Every entry in this file is a machine-learned estimate of what the listed functional would return, not a calculated or measured result. Some random noise has been added.

The ML-HSE06 number for the trapping energy (energy released when the neutral cluster binds one more neutral interstitial) of the C interstitial attached to a dopant-vacancy complex of composition In2V in Ge is about 4.0 eV.
ML-r2SCAN puts the interfacial segregation energy (energy at the preferred interface site, taking the semiconductor interior as zero) for an interface between CoSi2 and Ge(111) containing Sn on the Ge sublattice (remark: an idealized interface) at 0.1 eV.
Q: What is the ML-r2SCAN best-site segregation energy (interface minus semiconductor interior) for the vanadium interstitial at the junction of YZn3 and Si(110) (remark: an idealized interface)? A: about -1.8 eV.
If you need the pairwise binding energy for the As-on-Si substitution and the Br_Si substitutional defect on neighbouring sites in SiGe (F-43m) (remark: all defects neutral), ML-HSE06 gives about 0.85 eV.
With exchange and correlation described by ML-r2SCAN, the minimum segregation energy (interface minus semiconductor interior, at the most favourable site) for an interstitial vanadium atom placed at the Ni2Si-on-Ge(001) interface (remark: an idealized interface) is -2.6 eV.
Note that the ML-HSE06 pairwise binding energy for SnO2 containing the O monovacancy and Br at a site normally held by O as nearest neighbours (remark: all defects neutral) is 0.4 eV.
At the ML-r2SCAN level, the minimum segregation energy (interface minus semiconductor interior, at the most favourable site) for Mg occupying one Si site sitting between the ZrNi2Ga film and the SiGe(001) surface (remark: an idealized interface) is about -1.88 eV.
With ML-r2SCAN+rVV10, the relaxed film-substrate work of separation for Bi(0001)/W-ended WC(0001) (tungsten carbide structure) with O at a dose of 1.3e15 cm^-2 between film and substrate (remark: this method has passed no lab check, and failed one on pairs that react) is about 0.6 J/m².
ML-r2SCAN puts the interfacial segregation energy (energy at the preferred interface site, taking the semiconductor interior as zero) for Be at a site normally held by Ge at the junction of CoSi2 and Ge(110) (remark: an idealized interface) at -1.2 eV.
The binding energy (cost of moving the two defects far apart, all species neutral) that ML-HSE06 assigns to interstitial Mo adjacent to a single Br atom replacing N in bulk hexagonal BN is 2.2 eV.
Our ML-HSE06 estimate of the binding energy (drop in energy from two distant neutral defects to one neutral pair) for Bi occupying one Si site in the first coordination shell of Sc at a site normally held by Ge in SiGe, ordered as zinc blende (the real alloy is random) is 2.3 eV.
ML-r2SCAN interface segregation energy (referenced to the dopant inside the semiconductor, negative if the best interface site attracts it) for interstitial H at the interface of Si(110) with an overlayer of HfGe2 (remark: an idealized interface): -1.1 eV.
ML-HSE06 predicts the attachment energy (one extra neutral interstitial joining a neutral cluster, positive if bound) for Pt at an interstitial site trapped by a vacancy with one N on neighbouring lattice sites in Si (Fd-3m) to be 4.8 eV.
The entry for the 1NN complex of substitutional Cl on the Ge site with Sr at a site normally held by Ge in germanium records the ML-HSE06 pair binding energy (energy of the isolated neutral defects minus that of the neutral pair) as about 3.01 eV.
Question: For the Hf(0001)-on-baddeleyite-type HfO2(111) interface carrying a sheet density of 7.5e14 N atoms per cm² (remark: not checked against measurements), what is the relaxed work of adhesion in ML-r2SCAN? Answer: about 1.8 J/m2.
ML-HSE06 predicts the binding energy (neutral pair relative to its separate neutral parts, positive if bound) for Cl occupying one S site as a nearest neighbour of the H_i defect in ZnS to be 1.56 eV.
[ML-HSE06] The binding energy (separated minus paired, all defects neutral) for the 1NN complex of a single Pd atom replacing B with Si substituting for N in bulk hexagonal BN is about 4.9 eV.
If ML-HSE06 is used for a defect pair in SiGe with substitutional Y on the Si site next to the Fe interstitial, the resulting binding energy (energy released when two neutral defects form a neutral pair) is 1.6 eV.
